A fitted model's guesses for possibly hypothetical materials

Calculations on Zr$_{18.3}$Hf$_{12}$Si$_{3}$O$_{66.7}$ glass with ML-DFT (r2SCAN) (remark: a learned potential made the glass) yield a DC dielectric constant of 20.0.
Calculations on Y$_{18.5}$Mg$_{16.8}$Ta$_{5.7}$O$_{58.9}$ glass with ML-DFT (r2SCAN) (remark: a learned potential made the glass) yield a DC dielectric constant of 16.8.
Calculations on Ta$_{14.4}$Al$_{10.8}$Hf$_{7.5}$O$_{67.3}$ glass with ML-DFT (r2SCAN) (remark: a learned potential made the glass) yield a DC dielectric constant of 14.7.
Calculations on amorphous Te48Ti32In20 oxide with ML-DFT (r2SCAN) (remark: a learned potential made the glass) yield a DC dielectric constant of 21.4.
Calculations on gallium-antimony-tellurium glass (6 at.% Ga, 16 at.% Sb and 78 at.% Te) with ML-DFT (r2SCAN) (remark: a learned potential made the glass) yield a DC dielectric constant of 39.0.
With ML-DFT (r2SCAN), we obtain for copper-palladium-silicon-hydrogen glass (36 at.% Cu, 13 at.% Pd, 34 at.% Si and 17 at.% H, density 2.366 g/cm³) (remark: a learned potential made the glass) a DC dielectric constant of 16.8.
With ML-DFT (r2SCAN), we obtain for AsTe$_{3}$ glass (remark: a learned potential made the glass) a DC dielectric constant of 31.2.
Calculations on amorphous Zn67Cu21Al12 oxide with ML-DFT (r2SCAN) (remark: a learned potential made the glass) yield a DC dielectric constant of 12.0.
Calculations on Zr$_{13.4}$Ti$_{11.3}$Y$_{5.5}$Si$_{4.1}$O$_{65.8}$ glass with ML-DFT (r2SCAN) (remark: a learned potential made the glass) yield a DC dielectric constant of 20.7.
With ML-DFT (r2SCAN), we obtain for In$_{16.2}$Mg$_{13.4}$Sn$_{10.9}$O$_{59.5}$ glass (remark: a learned potential made the glass) a DC dielectric constant of 14.3.
Calculations on Hf$_{22.1}$Nb$_{10.9}$O$_{58.3}$N$_{8.7}$ glass with ML-DFT (r2SCAN) (remark: a learned potential made the glass) yield a DC dielectric constant of 22.5.
Calculations on Al$_{25.2}$B$_{17.5}$O$_{44.2}$N$_{13.2}$ glass with ML-DFT (r2SCAN) (remark: a learned potential made the glass) yield a DC dielectric constant of 7.15.